Values estimated by a neural network for materials that may not exist (not first-principles results)

P63/mmc Ti2GaN(0001) on F-43m ZnSe(110)
functional: ML-r2SCAN+rVV10 with HSE06 band edges
remark: this method failed a lab check
E$_F$ − E$_v$ at the interface: 2.20 eV

Bi$_4$Se$_3$(0001)/InNbO$_4$(110) interface
functional: ML-r2SCAN+rVV10 with HSE06 band edges
remark: this method failed a lab check
E$_F$ − E$_v$ at the interface: 3.30 eV

La$_{10}$Si$_8$O$_3$(10-10)/rhombohedral GeTe(11-20) interface
functional: ML-r2SCAN+rVV10 with HSE06 band edges
remark: this method failed a lab check
E$_F$ − E$_v$ at the interface: 0.23 eV

Fm-3m Al(100) on P-3m1 TiS2(0001)
functional: ML-r2SCAN+rVV10 with HSE06 band edges
remark: this method failed a lab check
E$_F$ − E$_v$ at the interface: 0.32 eV